Estimates from a network trained on simulations for known or invented materials:

Q: What does ML-r2SCAN with HSE06 band edges give for the point defect v(O) in LaO₁₄Pm₄S₂V (P2) (at the defect's most favorable μ limit) (remark: further charges may be stable)?
A: The charge-state 0 formation energy (E_F at the VB maximum) is 1.8 eV.

Task: estimate the ML-r2SCAN with HSE06 band edges result for the point defect Co(Ga) in Ga₂SSi (I4̄2d) (at the defect's most favorable μ limit) (remark: further charges may be stable).
Answer: charge-state 0 formation energy (E_F at the VB maximum) 2.4 eV